Q: What does ML-r2SCAN give for the interface between Rh3Ag and a-ZrO2 (remark: a learned potential made the glass; this method failed a lab check)?
A: The effective work function (EWF) is 4.44 eV.

Task: estimate the ML-r2SCAN result for the interface between Bi3Ni and a-ZrO2, with 2 interfacial O atoms per nm² (remark: a learned potential made the glass; this method failed a lab check).
Answer: effective work function (EWF) 4.60 eV

Task: estimate the ML-r2SCAN result for the interface between ZnNb and a-HfSiO4 (remark: a learned potential made the glass; this method failed a lab check).
Answer: effective work function (EWF) 4.09 eV

Q: What does ML-r2SCAN give for LuTi on amorphous HfO2 with 2 O/nm² between them (remark: a learned potential made the glass; this method failed a lab check)?
A: The effective work function (EWF) is 3.35 eV.

Q: What does ML-r2SCAN give for the interface between largely disordered Pb3Be and a-Al2O3 (remark: a learned potential made the glass; this method failed a lab check)?
A: The effective work function (EWF) is 3.89 eV.

Q: What does ML-r2SCAN give for the interface between Pt3Os and a-HfSiO4 (remark: a learned potential made the glass; this method failed a lab check)?
A: The effective work function (EWF) is 5.27 eV.

Task: estimate the ML-r2SCAN result for the interface between largely disordered RuY and a-Al2O3 (remark: a learned potential made the glass; this method failed a lab check).
Answer: effective work function (EWF) 3.32 eV

Q: What does ML-r2SCAN give for crystalline Pd3Zr on amorphous Al2O3 with 7 O/nm² between them (remark: a learned potential made the glass; this method failed a lab check)?
A: The effective work function (EWF) is 5.17 eV.

Task: estimate the ML-r2SCAN result for the interface between crystalline Pd3Zr and a-ZrO2 (remark: a learned potential made the glass; this method failed a lab check).
Answer: effective work function (EWF) 4.03 eV

Task: estimate the ML-r2SCAN result for Tl3Al on amorphous ZrO2 (remark: a learned potential made the glass; this method failed a lab check).
Answer: effective work function (EWF) 3.76 eV

Q: What does ML-r2SCAN give for the interface between Ta3Be and a-Al2O3 (remark: a learned potential made the glass; this method failed a lab check)?
A: The effective work function (EWF) is 3.89 eV.

Task: estimate the ML-r2SCAN result for the interface between ReZr and a-ZrO2 (remark: a learned potential made the glass; this method failed a lab check).
Answer: effective work function (EWF) 3.71 eV

Q: What does ML-r2SCAN give for the interface between crystalline Ru3Ir and a-HfO2, with 2 interfacial O atoms per nm² (remark: a learned potential made the glass; this method failed a lab check)?
A: The effective work function (EWF) is 4.92 eV.

Task: estimate the ML-r2SCAN result for the interface between TaZr and a-SiO2 (remark: a learned potential made the glass; this method failed a lab check).
Answer: effective work function (EWF) 3.72 eV

Task: estimate the ML-r2SCAN result for crystalline Mo3TiN4 on amorphous ZrO2 with 4.5 O/nm² between them (remark: a learned potential made the glass; this method failed a lab check).
Answer: effective work function (EWF) 4.94 eV

Q: What does ML-r2SCAN give for Mn3Ir on amorphous Al2O3 (remark: a learned potential made the glass; this method failed a lab check)?
A: The effective work function (EWF) is 4.51 eV.

Task: estimate the ML-r2SCAN result for the interface between crystalline Zr and a-Al2O3 (remark: a learned potential made the glass; this method failed a lab check).
Answer: effective work function (EWF) 3.63 eV

Q: What does ML-r2SCAN give for the interface between Cu3Zr and a-SiO2 (remark: a learned potential made the glass; this method failed a lab check)?
A: The effective work function (EWF) is 3.96 eV.

Q: What does ML-r2SCAN give for the interface between largely disordered BeIr and a-ZrO2 (remark: a learned potential made the glass; this method failed a lab check)?
A: The effective work function (EWF) is 4.26 eV.

Q: What does ML-r2SCAN give for the interface between Ti3Mg and a-Al2O3 (remark: a learned potential made the glass; this method failed a lab check)?
A: The effective work function (EWF) is 3.48 eV.

Task: estimate the ML-r2SCAN result for the interface between largely disordered Ti3Tl and a-HfO2, with 2 interfacial O atoms per nm² (remark: a learned potential made the glass; this method failed a lab check).
Answer: effective work function (EWF) 3.68 eV

Task: estimate the ML-r2SCAN result for the interface between Hf3Al and a-Al2O3, with 7 interfacial O atoms per nm² (remark: a learned potential made the glass; this method failed a lab check).
Answer: effective work function (EWF) 3.53 eV

Q: What does ML-r2SCAN give for the interface between Pt3Os and a-ZrO2, with 7 interfacial O atoms per nm² (remark: a learned potential made the glass; this method failed a lab check)?
A: The effective work function (EWF) is 5.93 eV.

Task: estimate the ML-r2SCAN result for the interface between crystalline WYN2 and a-HfO2 (remark: a learned potential made the glass; this method failed a lab check).
Answer: effective work function (EWF) 3.69 eV

Task: estimate the ML-r2SCAN result for Ti3Ni on amorphous Al2O3 (remark: a learned potential made the glass; this method failed a lab check).
Answer: effective work function (EWF) 3.73 eV

Task: estimate the ML-r2SCAN result for MoZr on amorphous ZrO2 with 2 O/nm² between them (remark: a learned potential made the glass; this method failed a lab check).
Answer: effective work function (EWF) 3.71 eV

Q: What does ML-r2SCAN give for TaW on amorphous ZrO2 with 7 O/nm² between them (remark: a learned potential made the glass; this method failed a lab check)?
A: The effective work function (EWF) is 4.12 eV.

Q: What does ML-r2SCAN give for largely disordered MoHf on amorphous HfO2 (remark: a learned potential made the glass; this method failed a lab check)?
A: The effective work function (EWF) is 3.63 eV.

Task: estimate the ML-r2SCAN result for the interface between IrTi and a-HfSiO4, with 7 interfacial O atoms per nm² (remark: a learned potential made the glass; this method failed a lab check).
Answer: effective work function (EWF) 4.70 eV

Task: estimate the ML-r2SCAN result for the interface between Y3Ir and a-Al2O3, with 4.5 interfacial O atoms per nm² (remark: a learned potential made the glass; this method failed a lab check).
Answer: effective work function (EWF) 3.24 eV

Q: What does ML-r2SCAN give for the interface between LuPb and a-Al2O3 (remark: a learned potential made the glass; this method failed a lab check)?
A: The effective work function (EWF) is 3.44 eV.

Q: What does ML-r2SCAN give for the interface between Mo3Zr and a-Al2O3, with 7 interfacial O atoms per nm² (remark: a learned potential made the glass; this method failed a lab check)?
A: The effective work function (EWF) is 4.34 eV.